ML-r2SCAN+rVV10 with HSE06 band edges gives Ge at the Te position (Ge_Te) in tetragonal strontium telluride (SrTe3) (P-42_1m, #113) (remark: further charges may be stable) a (+1/0) donor level above the valence band of 0.43 eV.
ML-DD-RSH-CAM predicts that a vacancy on the O sublattice (V_O) in tetragonal strontium gadolinium ruthenium oxide (Sr2GdRuO6) (I4/m, #87) (remark: further charges may be stable) has a (+1/0) donor level above the valence band of 2.78 eV.
ML-DD-RSH-CAM gives a Li interstitial (Li_i) in monoclinic zirconium tin selenide (Zr3Sn2Se8) (C2/m, #12) (remark: further charges may be stable) a (+1/0) donor level above the valence band of 0.87 eV.
ML-HSE06 gives a vacancy on the Li sublattice (V_Li) in cubic LiCa3SiS3 (I-43m, #217) (remark: further charges may be stable) a (+1/0) donor level above the valence band of 0.29 eV.
ML-DD-RSH-CAM gives a vacancy on the O sublattice (V_O) in orthorhombic Sn2Ge4Pb3Se6O25 (Pbcn, #60) (remark: further charges may be stable) a (+1/0) donor level above the valence band of 2.84 eV.
ML-r2SCAN with HSE06 band edges predicts that interstitial Pb in Pb3O4 (P21/c) (remark: further charges may be stable) has a (+1/0) donor level above the valence band of 1.78 eV.
ML-r2SCAN with HSE06 band edges predicts that V on Mg's site in MgMoO4 (C2/m) (remark: further charges may be stable) has a (+1/0) donor level above the valence band of 3.69 eV.
ML-HSE06 predicts that interstitial F in GaF3 (Cmcm) (remark: further charges may be stable) has a (+1/0) donor level above the valence band of 1.34 eV.
ML-r2SCAN with HSE06 band edges gives a vacancy on the Lu sublattice (V_Lu) in monoclinic Lu2O2(O2) (C2/m, #12) (remark: further charges may be stable) a (+1/0) donor level above the valence band of 0.98 eV.
ML-r2SCAN with HSE06 band edges gives C at the N position (C_N) in rhombohedral Ag3NTeO3 (R3c, #161) (remark: further charges may be stable) a (+1/0) donor level above the valence band of 0.58 eV.
ML-r2SCAN with HSE06 band edges gives a vacancy on the N sublattice (V_N) in tetragonal barium cyanamide (BaCN2) (I-42d, #122) (remark: further charges may be stable) a (+1/0) donor level above the valence band of 3.50 eV.
ML-r2SCAN+rVV10 with HSE06 band edges predicts that a vacancy on the Se sublattice (V_Se) in monoclinic cesium scandium hafnium selenide (Cs2Sc2HfSe6) (C2/m, #12) (remark: further charges may be stable) has a (+1/0) donor level above the valence band of 1.89 eV.
ML-HSE06 gives Mn on Y's site in Y2Se3 (P63/m) (remark: further charges may be stable) a (+1/0) donor level above the valence band of 0.02 eV.
ML-r2SCAN with HSE06 band edges gives a P-on-Ga antisite (P_Ga) in tetragonal gallium aluminum phosphide (GaAlP2) (I-42d, #122) (remark: further charges may be stable) a (+1/0) donor level above the valence band of 1.41 eV.
ML-DD-RSH-CAM gives As at the N position (As_N) in orthorhombic barium vanadium nitride (Ba2VN3) (Cmce, #64) (remark: further charges may be stable) a (+1/0) donor level above the valence band of 0.62 eV.
ML-r2SCAN with HSE06 band edges predicts that O at the P position (O_P) in monoclinic Be2Ge2AsP3 (C2, #5) (remark: further charges may be stable) has a (+1/0) donor level above the valence band of 0.30 eV.